Predictions of a model fitted to DFT for known or invented materials

formula  space group  functional  mean electron effective mass [m_e]
N22H22Cl2S2  P-1  ML-r2SCAN+rVV10  7.8